Within ML-DFT (r2SCAN), Ta4Rh5Pt in C2/m is found to have an interband ε2 (3 eV) of 24.5.